Estimated by a model fitted to DFT

Within estimated r2SCAN+rVV10, P6/mmm HfB2(11-20) on Fd-3m ZrMo2(100) is found to have a work of separation W_sep of 5.4 J m-2.

the Ir(001)/MgSiN2(100) interface was studied in estimated r2SCAN+rVV10 (remark: this method failed its lab check), where its work of separation W_sep equals 2.88 J m-2.

Pm-3m TiRe(110) on Pm-3m ThTe(100) was studied in estimated r2SCAN+rVV10, where its work of separation W_sep equals 3.84 J m-2.

Fd-3m LiZn(111) on Fm-3m NiSi2(111) was studied in estimated r2SCAN+rVV10, where its work of separation W_sep equals 1.7 J m-2.